# Neural-network predictions for known or invented materials (not simulated directly)

crystal; theory; remark; ΔE_form [eV per atom]
amorphous Ge22Sn14Te64; ML-r²SCAN+rVV10; a learned potential made the glass; 0.00
amorphous Sn80Zn13Hf7 oxide; ML-r²SCAN+rVV10; a learned potential made the glass; -1.87